Surrogate-model predictions

* Hf0.5Zr0.5O2 in hafnia's polar orthorhombic form, with Hf and Zr in alternate (001) planes, Zn at a site normally held by Hf as a nearest neighbour of La on the Zr sublattice: ML-estimated HSE06 (remark: shallow levels aren't counted) position of the +2/+1 level above the VBM 0.42 eV
* bixbyite In2O3, extra, interstitial oxygen atom beside beryllium at an indium site: estimated HSE06 (remark: shallow levels aren't counted) thermodynamic 0/-1 level above the valence band 1.77 eV
* o-HfO2 [Pca21], first-neighbour pair formed by a single O interstitial and Li at a site normally held by Hf: ML-estimated HSE06 (remark: shallow levels aren't counted) ε(0/-1) above the valence band maximum 1.37 eV
* alpha-quartz SiO2, Sc_Si-Y_Si pair: estimated HSE06 (remark: shallow levels aren't counted) 0/-1 ionization level above the VBM 2.02 eV
* 4H-SiC, Bi on Si's site next to interstitial Mn: estimated HSE06 (remark: shallow levels aren't counted) (+2/+1) level measured from the valence band maximum 1.48 eV
* monoclinic ZrO2, Cu_Zr-Y_Zr complex: estimated HSE06 (remark: shallow levels aren't counted) energy of the -3/-4 transition above the valence band top 3.29 eV
* zinc-blende GaSb [F-43m], F at a site normally held by Sb and one Ta atom in place of a host Ga atom side by side: ML-HSE06 (remark: shallow levels aren't counted) transition level for +2/0 relative to the VBM 0.22 eV
* wurtzite GaN, nearest-neighbor pair of an extra, interstitial Cu atom and O replacing a N atom: ML-estimated HSE06 (remark: shallow levels aren't counted) ε(+2/0) above the valence band maximum 2.37 eV
* A-lanthanum oxide, defect pair of vanadium in an interstitial position and a Ca-for-La substitution: ML-estimated hybrid DFT (HSE06) (remark: shallow levels aren't counted) transition level above valence band (+1/0) 3.51 eV
* bulk hexagonal BN, complex of substitutional Zn on the B site and the B_i defect at nearest-neighbour separation: ML-predicted HSE06 (remark: shallow levels aren't counted) +2/+1 ionization level above the VBM 0.28 eV
* beta-Si3N4 [P63/m], iron atom at an interstitial site beside silicon replacing a nitrogen atom: surrogate HSE06 (remark: shallow levels aren't counted) transition level above valence band (-1/-2) 5.54 eV
* anatase TiO2 [I41/amd], S_O-Sn_Ti complex: estimated HSE06 (remark: shallow levels aren't counted) ε(+4/+2) referenced to the valence band edge 2.01 eV